Surrogate-model predictions

1. α-Al2O3, complex of the Si_O substitutional defect and C on the Al sublattice at nearest-neighbour separation: surrogate HSE06 binding energy of the -3 complex 3.89 eV
2. SiC, -1 state of interstitially diffusing Mn, 4H: estimated r2SCAN migration barrier 2.37 eV